crystal, symmetry, theory, remark, highest Γ-point phonon frequency [cm⁻¹]
C14H10Cl2O2, P-1, ML-DFT (r2SCAN), without LO-TO splitting, 3121
Co2Dy3K7O9RbSb, C2/m, ML-r2SCAN+U, without LO-TO splitting, 639
KLuGeSe3, P21/m, ML-r2SCAN+rVV10, without LO-TO splitting, 219
Mg24ZnNi7O32, Pm-3m, ML-r2SCAN+U, without LO-TO splitting, 617
PtSiO4, R-3m, ML-DFT (r2SCAN), without LO-TO splitting, 848
Cr6NiSn2S14, P3, ML-DFT (r2SCAN), without LO-TO splitting, 381
AuCa2, Fm-3m, ML-DFT (r2SCAN), without LO-TO splitting, 159
MgZnSrF6, P-31c, ML-DFT (r2SCAN), without LO-TO splitting, 508
F8Sn3, P2_1/c, ML-DFT (r2SCAN), without LO-TO splitting, 576
LaGeO2N, C2/c, ML-r2SCAN+rVV10, without LO-TO splitting, 869
Dy2O12Te3, Pbcn, ML-hybrid DFT (HSE06), without LO-TO splitting, 900
FeSrPt2O6, Cmmm, ML-r2SCAN+U, without LO-TO splitting, 700